These notes report only estimates from a machine-learned model of what the named methods would give, not calculations or measurements. Some random noise has been added.

For silicon containing one Co atom in an interstitial position and S occupying one Si site as nearest neighbours, we find the ML-predicted HSE06 defect binding energy (pair and separate parts all uncharged, positive means bound) to be 1.24 eV.
Result for the amorphous Ho2Si2O7/Si(001) interface with Ta at an interstitial site (remark: an idealized interface; a learned potential made the glass), ML-predicted r2SCAN level, segregation energy (negative when the best interface site is more stable than a site inside the semiconductor): about -0.55 eV.
Density functional theory with ML-predicted HSE06 puts the binding energy (separated minus paired, all defects neutral) for an extra Fe atom between lattice sites trapped at the Zr monovacancy in zircon, ZrSiO4 at 10.31 eV.
Q: What is the ML-predicted r2SCAN segregation energy for ScCu on Si(001) with the Zn interstitial at the interface (remark: an idealized interface)? A: about -1.7 eV.
The ML-predicted r2SCAN segregation energy per atom (most stable interface position minus a position inside the semiconductor) for one Bi atom in place of a host Si atom placed at the Pd3Pb (relaxed from COD 1538795)-on-SiGe(001) interface (remark: an idealized interface) is -1.97 eV.
The film-substrate work of separation (including relaxation, with the impurity remaining on the surface where it is more stable) for AgMg(110) bonded to MoB2(10-14) (rhombohedral MoB2 structure) with 2.1 atoms of B per square nanometre in between (remark: not checked against measurements), according to ML-predicted r2SCAN, is 2.1 J/m².
As for substitutional Na on the Al site directly beside one Mo atom in place of a host Al atom in Al2O3 (R-3c), the neutral-state binding energy with ML-predicted HSE06 comes out at 2.7 eV.
The ML-predicted r2SCAN data give the segregation energy (dopant energy at the best interface site minus that inside the semiconductor) for one Pt atom in an interstitial position at the interface between Fe3Si and SiGe(110) (remark: an idealized interface) as -2.78 eV.
The binding energy (cost of moving the two defects far apart, all species neutral) obtained with ML-predicted HSE06 for monolayer WSe2 with one vanadium atom adsorbed on the sheet sitting right next to a single N adatom is about 2.8 eV.
Based on ML-predicted r2SCAN, the relaxed work of separation for an overlayer of Cu(001) on TiSi-ended Mn5Si3-type Ti5Si3(0001) with 10.5 atoms/nm² of N at the buried interface (remark: not checked against measurements) is estimated at about 1.1 J/m².
The ML-predicted HSE06 trapping energy (energy released when the neutral cluster binds one more neutral interstitial) for Si containing C at an interstitial site attached to a complex of one vacancy and two N on adjoining lattice sites is 2.43 eV.
